Approximate values: calculated results with some random noise added.

We report the approximate HSE06 pair binding energy (Si_As⁻ + V_Ga⁰ + h⁺ ⇌ (Si_As–V_Ga)⁰, positive means attraction) for the (V_Ga–Si_As) defect complex in zinc-blende GaAs (remark: Si_As–v_Ga(0) can rearrange into a lower defect; Si_As–v_Ga can rearrange into a lower defect; v_Ga can rearrange into a lower defect) as 1.20 eV.
The pair binding energy (Al_Si⁻ + Te_Si⁺ ⇌ (Al_Si–Te_Si)⁰, positive means attraction) that approximate HSE06 assigns to the (Te_Si–Al_Si) defect complex in c-Si is 0.7 eV.
The table lists the approximate HSE06 pair binding energy (Fermi energy at the conduction band edge, positive means attraction) for the (V_Zn–Cl_O) defect complex in wurtzite ZnO (P63mc, No. 186) as about 1.87 eV.
Approximate HSE06 | Al on Zr's site next to Ge on Zr's site in monoclinic ZrO2 (P21/c) | pair binding energy (Al_Zr⁻ + Ge_Zr²⁻ ⇌ (Al_Zr–Ge_Zr)³⁻, positive means attraction) | 0.20 eV
The value we adopt for the approximate HSE06 pair binding energy (Mg_Ga⁻ + N_O⁰ ⇌ (Mg_Ga–N_O)⁻, positive means attraction) of Mg on Ga's site next to N on O's site in β-Ga2O3 (C2/m) is about -0.4 eV.
The table lists the approximate HSE06 pair binding energy (Nb_Zr⁺ + Sc_Zr⁻ ⇌ (Nb_Zr–Sc_Zr)⁰, positive means attraction) for the (Sc_Zr–Nb_Zr) defect complex in monoclinic ZrO2 (P21/c, No. 14) as -0.02 eV.
What does approximate HSE06 give for the pair binding energy (Mo_In³⁺ + F_i⁻ ⇌ (Mo_In–F_i)²⁺, positive means attraction) of the (F_i–Mo_In) defect complex in bixbyite In2O3 (remark: Mo_In–F_i(+2) is lower with its parts further apart; F_i can rearrange into a lower defect)? about 1.28 eV.
For the pair binding energy (Ga_Si⁻ + vanadium_Si⁻ ⇌ (Ga_Si–vanadium_Si)²⁻, positive means attraction) of a vanadium-on-Si substitution adjacent to a Ga-on-Si substitution in 4H-SiC, approximate r2SCAN yields -0.5 eV.
For a system consisting of As on Si's site next to interstitial O in alpha-quartz SiO2 (P3221), the approximate HSE06 pair binding energy (As_Si⁺ + O_i⁻ ⇌ (As_Si–O_i)⁰, positive means attraction) is about 2.35 eV.
The approximate HSE06 value of the pair binding energy (Fermi energy at the valence band edge, positive means attraction) for the (H_i–H_i) defect complex in CuAu-type InGaAs2 (ordered arrangement of the alloy atoms) is about 0.0 eV.
With approximate HSE06, the pair binding energy (Fermi energy at mid-gap, positive means attraction) for the (V_O–Mg_Zn) defect complex in monoclinic InGaZnO4 (P2/m, No. 10, ordered arrangement of the alloy atoms) is -0.59 eV.
Within the approximate PBE0 approximation, the pair binding energy (B_Si⁰ + Mg_Si⁰ ⇌ (B_Si–Mg_Si)⁰, positive means attraction) for B on Si's site next to Mg on Si's site in alpha-quartz SiO2 (P3221) (remark: the host may rearrange around Mg_Si(0)) takes the value 2.9 eV.
